Predictions of a model fitted to DFT for materials that may not exist.

Compound	Symmetry	System	Theory	Result
BaCaY2S5	C2	-	ML-DFT-r2SCAN	electronic dielectric permittivity εel (r2SCAN meta-GGA) 5.43
AuAsTe2	I-42d	at 300 K	ML-r2SCAN+rVV10	isotopically pure lattice thermal conductivity 0.51 W m⁻¹ K⁻¹